Machine-learning estimates, not calculations

According to surrogate hybrid DFT (HSE06), the Hf–Na complex (HfCa–NaCa) in fluorite calcium difluoride (remark: shallow levels aren't counted) has a (0/-1) CTL below the CBM of 1.1 eV.
At the ML-hybrid DFT (HSE06) level, B on Ga's site next to interstitial Fe in wurtzite GaN [P63mc] (remark: shallow levels aren't counted) shows a (+1/0) CTL above the VBM of 2.72 eV.
At the ML-hybrid DFT (HSE06) level, Ga on O's site next to Ga on Si's site in alpha-quartz SiO2 [P3221] (remark: shallow levels aren't counted) shows a (+1/0) CTL below the CBM of 4.63 eV.
At the ML-predicted hybrid DFT (HSE06) level, the N–Co complex (N_O–Co_i) in Cu2O (red copper oxide) [Pn-3m, cubic] shows a binding energy E_b (positive = bound) for N_O^{0} + Co_i^{+1} → (N_O–Co_i)^{+1} of 1.28 eV.
At the estimated hybrid DFT (HSE06) level, the Hf–Sc complex (HfIn–ScIn) in InGaZnO4 (indium gallium zinc oxide) [P2/m, monoclinic] (chemically ordered alloy) shows a binding energy E_b (positive = bound) for E_F at the VBM of 0.11 eV.
At the estimated DFT (r2SCAN) level, vanadium migration by the interstitial mechanism in LiTaO3 [R3c] (rhombohedral, charge +2) shows a migration barrier of 2.26 eV.
According to ML-estimated hybrid DFT (HSE06), Al on Si's site next to Sc on C's site in 3C-SiC [F-43m] (remark: shallow levels aren't counted) has a (+1/0) CTL above the VBM of 1.07 eV.
According to estimated hybrid DFT (HSE06), Fe on Ge's site next to Sn on Ge's site in diamond-cubic Ge [Fd-3m] has a binding energy E_b (positive = bound) for Fe_Ge^{0} + Sn_Ge^{0} → (Fe_Ge–Sn_Ge)^{0} of 0.02 eV.